ordered CaGa₁.₅Al₀.₅ (space group Cm, monoclinic) by ML-r2SCAN meta-GGA => absorption of a small sphere in water (400 to 700 nm) 9.8 μm²/μm³
SrPd₂P₄ (space group I4/mmm, tetragonal) by ML-r2SCAN meta-GGA => absorption of a small sphere in water (400 to 700 nm) 16.8 μm²/μm³
La₂PdCuAs₄ (space group P4̄m2, tetragonal) by ML-r²SCAN+rVV10 => absorption of a small sphere in water (400 to 700 nm) 17.3 μm²/μm³
Mg₄InFe₃Rh₄ (space group R3̄m, rhombohedral) by ML-r2SCAN meta-GGA => absorption of a small sphere in water (400 to 700 nm) 15.6 μm²/μm³
AuGe₂Te₄ (space group Cc, monoclinic) by ML-r²SCAN+rVV10 => absorption of a small sphere in water (400 to 700 nm) 11.1 μm²/μm³
LaCa₂Pd₂Pt₇ (space group R3̄m, rhombohedral) by ML-r2SCAN meta-GGA => absorption of a small sphere in water (400 to 700 nm) 16.6 μm²/μm³
SnFeAl₃ (space group Pnma, orthorhombic) by ML-r2SCAN meta-GGA => absorption of a small sphere in water (400 to 700 nm) 8.76 μm²/μm³
Al₄SiTc₁₅Mo₂ (space group P2₁2₁2₁, orthorhombic) by ML-r2SCAN meta-GGA => absorption of a small sphere in water (400 to 700 nm) 8.39 μm²/μm³
La₅Cu₂Si₅ (space group C2/m, monoclinic) by ML-r2SCAN meta-GGA => absorption of a small sphere in water (400 to 700 nm) 15.6 μm²/μm³
YMoAl (space group P3m1, trigonal) by ML-r2SCAN meta-GGA => absorption of a small sphere in water (400 to 700 nm) 12.6 μm²/μm³
TaZn₃Ge₂Rh₆ (space group Pmc2₁, orthorhombic) by ML-r2SCAN meta-GGA => absorption of a small sphere in water (400 to 700 nm) 11.8 μm²/μm³
Cu3Zn4Sr (space group C2/m) by ML-r2SCAN meta-GGA => absorption of a small sphere in water (400 to 700 nm) 21.1 μm²/μm³
CaMgHfGa (space group Amm2, orthorhombic) by ML-r2SCAN meta-GGA => absorption of a small sphere in water (400 to 700 nm) 19.3 μm²/μm³
SrLaCoP₂ (space group C2/m, monoclinic) by ML-r2SCAN meta-GGA => absorption of a small sphere in water (400 to 700 nm) 16.6 μm²/μm³
Zr₂Ta₃Rh (space group P6₃/mmc, hexagonal) by ML-r2SCAN meta-GGA => absorption of a small sphere in water (400 to 700 nm) 13.6 μm²/μm³
SrLa₂V₆ (space group P6/mmm, hexagonal) by ML-r2SCAN meta-GGA => absorption of a small sphere in water (400 to 700 nm) 13.4 μm²/μm³